Calculated results with some random noise added

Calculations on Lu on Hf's site next to Ti on Hf's site in monoclinic HfO2 (P21/c) with approximate HSE06 yield a binding energy (positive if bound) for (Lu_Hf-Ti_Hf)⁻³ formed from Lu_Hf⁻¹ + Ti_Hf⁻² of -0.03 eV.